Machine-learning estimates, not calculations

We ran ML-predicted r²SCAN+rVV10 on P63/mmc Ti2AlN(0001) on Pm-3m ZrRh3(100) and found that its separation work is 5.82 J m-2.
We ran ML-predicted r²SCAN+rVV10 on AuCu3-type TmIn3(100) on top of cubic LaZn(111) and found that its separation work is 2.13 J m-2.
When tetragonal TiAl(001) on top of CsCl-type PrCd(111) is calculated with ML-predicted r²SCAN+rVV10, the separation work is 2.62 J m-2.
We ran ML-predicted r²SCAN+rVV10 on cubic MgPd(110) on top of delafossite PtCoO2(0001) and found that its separation work is 4.58 J m-2.
When tetragonal YSi2(001) on top of monoclinic Ga2Se3(010) is calculated with ML-predicted r²SCAN+rVV10 (remark: this method failed a lab check: work of separation), the separation work is 0.65 J m-2.
We ran ML-predicted r²SCAN+rVV10 on P6222 NbSi2(0001) on Fm-3m PbSe(111) (remark: this method failed a lab check: work of separation) and found that its separation work is 0.94 J m-2.
We ran ML-predicted r²SCAN+rVV10 on orthorhombic HfSi2(010) on top of rhombohedral Ge4As2Te7(0001) (remark: this method failed a lab check: work of separation) and found that its separation work is 1.7 J m-2.
We ran ML-predicted r²SCAN+rVV10 on cubic HfO2(111) on top of trigonal SrMg2Sb2(0001) and found that its separation work is 0.78 J m-2.
When Pnma PdSi(111) on P4/mcc TaTe4(100) is calculated with ML-predicted r²SCAN+rVV10, the separation work is 0.98 J m-2.
When P63/mmc Re(10-10) on R-3m MoB2(10-11) is calculated with ML-predicted r²SCAN+rVV10, the separation work is 5.37 J m-2.
We ran ML-predicted r²SCAN+rVV10 on monoclinic TaSb2(10-1) on top of orthorhombic AlTaO4(010) (remark: this method failed a lab check: work of separation) and found that its separation work is 0.36 J m-2.
We ran ML-predicted r²SCAN+rVV10 on fcc Al(111) on top of tetragonal Ta3B2(110) and found that its separation work is 4.18 J m-2.
When L12 VIr3(110) on top of hexagonal AuSn(10-11) is calculated with ML-predicted r²SCAN+rVV10, the separation work is 3.43 J m-2.
We ran ML-predicted r²SCAN+rVV10 on hexagonal VP(10-10) on top of pyrite-type RuTe2(100) (remark: this method failed a lab check: work of separation) and found that its separation work is 1.32 J m-2.
We ran ML-predicted r²SCAN+rVV10 on orthorhombic Pd3Te2(010) on top of L12 ScRh3(111) and found that its separation work is 2.77 J m-2.
When CrB-type TaB(111) on top of rhombohedral SrSn2As2(0001) is calculated with ML-predicted r²SCAN+rVV10, the separation work is 1.51 J m-2.
We ran ML-predicted r²SCAN+rVV10 on Ag(001) on MgAl2O4(001) (spinel structure) (remark: this method failed a lab check: a work of adhesion's change between two substrates) and found that its ideal work of separation (W_sep) is 0.72 J m-2.
When orthorhombic Cu2SnTe3(101) on top of hexagonal Pt2Si3(0001) is calculated with ML-predicted r²SCAN+rVV10, the separation work is 1.5 J m-2.
We ran ML-predicted r²SCAN+rVV10 on orthorhombic ScGe2(010) on top of rutile RuO2(100) and found that its separation work is 3.78 J m-2.
We ran ML-predicted r²SCAN+rVV10 on P6/mmm NbB2(11-20) on P63mc ZnO(11-20) (remark: this method failed a lab check: work of separation) and found that its separation work is 2.47 J m-2.
We ran ML-predicted r²SCAN+rVV10 on cubic DyH2(110) on top of cubic Nb3Sn(110) and found that its separation work is 2.45 J m-2.
When D022 NbGa3(001) on top of hexagonal NbN(10-10) is calculated with ML-predicted r²SCAN+rVV10, the separation work is 2.04 J m-2.
When Zr(0001) bonded to TaN-terminated TaN(0001) (ε-TaN type) is calculated with ML-predicted r²SCAN+rVV10 (remark: this method has passed no lab check, and failed one on pairs that react), the ideal work of separation (W_sep) is 5.18 J m-2.
We ran ML-predicted r²SCAN+rVV10 on antifluorite Mg2Si(110) on top of tetragonal MgH2(110) and found that its separation work is 1.09 J m-2.
When tetragonal Ta2Ni(110) on top of rhombohedral CaPdF6(11-20) is calculated with ML-predicted r²SCAN+rVV10 (remark: this method failed a lab check: work of separation), the separation work is 5.5 J m-2.
We ran ML-predicted r²SCAN+rVV10 on P6/mmm ThNi2(10-10) on Pbca ZnSb(100) (remark: this method failed a lab check: work of separation) and found that its separation work is 2.89 J m-2.
When cubic LaSe(100) on top of rock-salt GdSb(100) is calculated with ML-predicted r²SCAN+rVV10, the separation work is 1.69 J m-2.
We ran ML-predicted r²SCAN+rVV10 on cubic TmAu(110) on top of rhombohedral GaF3(10-14) (remark: this method failed a lab check: work of separation) and found that its separation work is 2.38 J m-2.
We ran ML-predicted r²SCAN+rVV10 on TiN(001) bonded to Sr-terminated cubic perovskite-type SrMoO3(001) (remark: this method has passed no lab check, and failed one on pairs that react) and found that its ideal work of separation (W_sep) is 0.91 J m-2.
When P31c Si3N4(10-10) on Fm-3m HgF2(110) is calculated with ML-predicted r²SCAN+rVV10, the separation work is 2.63 J m-2.
We ran ML-predicted r²SCAN+rVV10 on cubic YSb(100) on top of SiC(110) (F-43m) (remark: this method failed a lab check: work of separation) and found that its separation work is 1.94 J m-2.
When Fm-3m Au(100) on Cm ScAl3N4(010) [wurtzite (11-20)] is calculated with ML-predicted r²SCAN+rVV10 (remark: this method failed a lab check: work of separation), the separation work is 1.51 J m-2.